## orthorhombic MoNi12Fe2Zn [C222]
ML-r2SCAN results
plasma energy: 2.87 eV

## orthorhombic FeZrP [Pnma], neutral V_Fe center, Fe-rich
ML-r2SCAN results
energy of formation: 0.86 eV

## Sc2SnAl3 [Cmcm], (112) surface
ML-r2SCAN results
electron work function: 4.00 eV

## hexagonal Ho3Y(10-10) surface [P63/mmc]
ML-r2SCAN results
electron work function: 3.30 eV

## Hf0.43Al0.39Zr0.18Ox glass
ML-r2SCAN results
remark: a learned potential made the glass
zero-frequency dielectric constant: 16.1

## monoclinic AlSc3N4 [Pm]
ML-r2SCAN results
modulus of elasticity in shear: 98 GPa

## VPd4Cu [Pmmm]
ML-r2SCAN results
modulus of elasticity in shear: 66 GPa

## Li8N2O [I41md], F on O's site
ML-HSE06 results
remark: further charges may be stable
trap level E_t − E_v (0/+): 2.49 eV